SmYO3 in Pnma, No. 62, (101) slab, from the bulk band edges by ML-HSE06 hybrid DFT (remark: 4f levels left out) → ionization potential (IP) 5.58 eV
Sn4GeSe6 in Cc, (021) surface, from the bulk band edges by ML-r2SCAN+rVV10 → ionization potential (IP) 5.04 eV
Zn(OH)2·H2O in R3, No. 146, (01-12) slab, from the bulk band edges by ML-r2SCAN meta-GGA → ionization potential (IP) 6.79 eV
BiN2F3 in P21/m, No. 11, (10-4) slab, from the bulk band edges by ML-HSE06 hybrid DFT → ionization potential (IP) 8.59 eV
Sc2Se2O in C2/m, No. 12, (11-1) slab, from the bulk band edges by ML-r2SCAN meta-GGA → ionization potential (IP) 5.75 eV
double perovskite Ba2InNbO6, (111) slab, from the bulk band edges by ML-HSE06 hybrid DFT → ionization potential (IP) 4.99 eV
HfMo2O8 in P-3m1, No. 164, (0001) slab, from the bulk band edges by ML-r2SCAN+rVV10 → ionization potential (IP) 9.27 eV
NaLaTiO4 in P-1, No. 2, (011) slab, from the bulk band edges by ML-HSE06 hybrid DFT → ionization potential (IP) 6.15 eV
Ge3O4 in P42/mbc, No. 135, (110) slab, from the bulk band edges by ML-r2SCAN meta-GGA → ionization potential (IP) 5.16 eV
HfSiO4 in F-43m, (211) surface, from the bulk band edges by ML-HSE06 hybrid DFT → ionization potential (IP) 9.00 eV
C4H14CaCl4N2 in P21/c, No. 14, (010) slab, from the bulk band edges by ML-HSE06 hybrid DFT → ionization potential (IP) 7.75 eV
AlHCl2 in Immm, (010) surface, from the bulk band edges by ML-HSE06 hybrid DFT → ionization potential (IP) 8.37 eV
HfCr4Sb4Pt3O24 in I-4m2, No. 119, (100) slab, from the bulk band edges by ML-r2SCAN+U → ionization potential (IP) 6.48 eV
Ti3Ge7O20 in Cmmm, No. 65, (100) slab, from the bulk band edges by ML-HSE06 hybrid DFT → ionization potential (IP) 8.95 eV
Sr4UON4 in I4/m, No. 87, (001) slab, from the bulk band edges by ML-r2SCAN meta-GGA → ionization potential (IP) 2.63 eV
BeAlF5 in C2/c, No. 15, (100) slab, from the bulk band edges by ML-r2SCAN meta-GGA → ionization potential (IP) 10.50 eV
hurlbutite (CaBe2(PO4)2), (001) slab, from the bulk band edges by ML-HSE06 hybrid DFT → ionization potential (IP) 8.94 eV
C9H15NO8 in P21, No. 4, (11-2) slab, from the bulk band edges by ML-r2SCAN meta-GGA → ionization potential (IP) 6.39 eV
K2NaAlF6 in R-3m, (0001) surface, from the bulk band edges by ML-r2SCAN meta-GGA → ionization potential (IP) 6.57 eV
double perovskite Sr2CoNbO6 in Fm-3m, No. 225, (110) slab, from the bulk band edges by ML-r2SCAN+U → ionization potential (IP) 6.73 eV
NaHF2 in I4/mcm, No. 140, (103) slab, from the bulk band edges by ML-HSE06 hybrid DFT → ionization potential (IP) 10.02 eV
Ca26Mg(O2)27 in I4/mmm, No. 139, (114) slab, from the bulk band edges by ML-r2SCAN meta-GGA → ionization potential (IP) 4.70 eV
ScI3 in R-3, No. 148, (01-12) slab, from the bulk band edges by ML-r2SCAN+rVV10 → ionization potential (IP) 6.60 eV
ScNbO4 in C2/m, (001) surface, from the bulk band edges by ML-r2SCAN+U → ionization potential (IP) 7.27 eV
Cd4Te3Se in P-43m, (210) surface, from the bulk band edges by ML-r2SCAN+rVV10 → ionization potential (IP) 5.79 eV
NaH2PO4 in Fdd2, No. 43, (110) slab, from the bulk band edges by ML-r2SCAN meta-GGA → ionization potential (IP) 7.71 eV
LiMgZnPS in P3m1, (10-10) surface, from the bulk band edges by ML-r2SCAN meta-GGA → ionization potential (IP) 4.08 eV
SmAgUO5 in Cc, (010) surface, from the bulk band edges by ML-HSE06 hybrid DFT (remark: 4f levels left out) → ionization potential (IP) 6.74 eV
CsMnCl3 in Pm-3m, (211) surface, from the bulk band edges by ML-r2SCAN+U → ionization potential (IP) 7.41 eV
RaAcAlInF9 in Cm, No. 8, (11-1) slab, from the bulk band edges by ML-HSE06 hybrid DFT → ionization potential (IP) 6.42 eV
SrPbS3 in Pnma, No. 62, (011) slab, from the bulk band edges by ML-r2SCAN meta-GGA → ionization potential (IP) 5.21 eV
NaLiBr2 in Cmcm, No. 63, (310) slab, from the bulk band edges by ML-r2SCAN+rVV10 → ionization potential (IP) 6.90 eV